Machine-learning estimates, not calculations

According to ML-predicted HSE06, Fe on Zn's site next to interstitial Cu in wurtzite ZnO [P63mc] has a binding energy (positive if they attract) (Fe_Zn(+1) + Cu_i(+1) → Fe_Zn–Cu_i(+2)) of -0.33 eV. At the ML-estimated HSE06 level, the complex formed by a Cl interstitial defect and a N interstitial defect in beta-Ga2O3 [C2/m] shows a binding energy (positive if they attract) (Cl_i(0) + N_i(0) → Cl_i–N_i(0)) of 1.21 eV. At the ML-predicted HSE06 level, the complex formed by a W-on-Hf substitution and a vacant O site in HfO2 [Pca21] shows a binding energy (positive if they attract) (W_Hf(+2) + v_O(+2) → W_Hf–v_O(+4)) of -0.22 eV. At the estimated HSE06 level, the complex formed by a Fe-on-Al substitution and an Y-on-Al substitution in AlN shows a binding energy (positive if they attract) (Fe_Al(0) + Y_Al(0) → Fe_Al–Y_Al(0)) of 0.09 eV. At the estimated HSE06 level, the complex formed by a substitutional Pt dopant and a Si interstitial in Si shows a binding energy (positive if they attract) (Pt_Si(0) + Si_i(+1) → Pt_Si–Si_i(+1)) of 2.32 eV. At the ML-predicted HSE06 level, the complex formed by a Co interstitial defect and a H interstitial defect in cubic diamond (C) shows a binding energy (positive if they attract) (Co_i(+1) + H_i(-1) → Co_i–H_i(0)) of 2.73 eV. According to surrogate HSE06, the complex formed by an Al-on-W substitution and a Mo-on-W substitution in 2H-Se2W has a binding energy (positive if they attract) (Al_W(-2) + Mo_W(0) → Al_W–Mo_W(-2)) of -0.14 eV. According to estimated HSE06, Fe on In's site next to interstitial F in InGaZnO4 [P2/m] (an ordered alloy) has a binding energy (positive if they attract) (Fe_In(+1) + F_i(+1) → Fe_In–F_i(+2)) of 0.1 eV.